Crystal; Symmetry; Functional; Shear modulus μ [GPa]
BeAlFe₄B₂C₃; P4₂/mnm; ML-DFT-r2SCAN; 113
MgGa₄Al₃; P4/mmm; ML-DFT-r2SCAN; 14.2